single-layer tin monoxide contacted by Td-MoTe2 by ML-r2SCAN+rVV10 → energy per unit area to separate the interface into unrelaxed slabs 0.20 J/m^2
AgUF6 [P42/m] by ML-r2SCAN+U and HSE06 → low-frequency dielectric constant 7.5
amorphous B82Na18 oxide by ML-r2SCAN with HSE06's shift (remark: a learned potential made the glass; this method failed a lab check) → estimated optical band gap Eg from the Tauc plot 7.31 eV
ordered HgW1.5Mo0.5Se4 [P-3m1], magnesium incorporated on the mercury sublattice (Mg_Hg) by ML-DD-RSH-CAM (remark: further charges may be stable) → donor level (+1/0) above Ev 0.75 eV
Re impurity in Al at T = 700 K by ML-r²SCAN → grain boundary segregation free energy -0.29 eV
WCrRuPt [P4mm] by ML-r²SCAN → estimated electronic band gap 0.00 eV
β-Lu2Si2O7(110) contacted by hexagonal tungsten carbide (10-10) by ML-r2SCAN+rVV10 with HSE06 band edges (remark: this method failed a lab check) → Schottky barrier Φn 2.90 eV
scheelite-structured YLF(101)/silver(111) interface by ML-r2SCAN+rVV10 with HSE06 band edges → Schottky barrier Φn 4.19 eV